Surrogate-model predictions

Compound  Symmetry  System  Theory  Remark  Result
wurtzite AlN  -  extra Na atom between lattice sites immediately neighbouring C on the N sublattice  ML-HSE06  shallow levels aren't counted  transition level above valence band (+2/+1) 0.07 eV
4H-SiC  -  Pt incorporated on the Si sublattice neighboring vanadium incorporated on the Si sublattice  ML-estimated HSE06  shallow levels aren't counted  transition level ε(2-/-) measured from the VBM 2.43 eV
Si-I  -  first-neighbour pair formed by the P_Si substitutional defect and a single Fe interstitial  surrogate HSE06  -  binding energy (positive if they attract) (Fermi level at the conduction band's bottom) 0.01 eV
orthorhombic YF3  -  N in interstitial configuration with charge -1  estimated r2SCAN  -  diffusion barrier 0.8 eV
diamond-cubic Ge  Fd-3m  interstitial C next to interstitial H  surrogate HSE06  -  pair binding energy for a Fermi level at the conduction band's bottom 1.92 eV
diamond  -  Si on C's site next to interstitial Ni  estimated HSE06  -  binding energy (positive if they attract) (Si_C(0) + Ni_i(-1) → Si_C–Ni_i(-1)) 0.53 eV
wurtzite ZnO  -  complex of substitutional zirconium on the zinc sublattice and a hydrogen interstitial  ML-HSE06  -  energy released by the reaction Zr_Zn(+2) + H_i(+1) → Zr_Zn–H_i(+3) -0.9 eV
zinc-blende InP  F-43m  Cl at an interstitial site as a nearest neighbour of Ga on the In sublattice  ML-estimated HSE06  -  complex binding energy with E_F at the conduction band's bottom 0.18 eV
β-Ga2O3  C2/m  Nb substituting for Ga in the first coordination shell of substitutional Hf on the Ga site  estimated HSE06  -  binding energy (positive if they attract) (Hf_Ga(+1) + Nb_Ga(+2) → Hf_Ga–Nb_Ga(+3)) -0.61 eV
Al2O3  C2/m  mobile interstitial Cr in charge state +1, θ-phase  ML-estimated HSE06  -  energy barrier for diffusion (excluding formation) 0.42 eV
hexagonal La2O3  -  Y_La substitution beside Sc substituting for La  estimated HSE06  -  fixed-charge binding energy for Sc_La(+1) + Y_La(0) → Sc_La–Y_La(+1) 0.17 eV
h-BN  P63/mmc  B monovacancy as a nearest neighbour of Nb substituting for B  ML-predicted HSE06  shallow levels aren't counted  ε(0/-1) referenced to the valence band edge 2.83 eV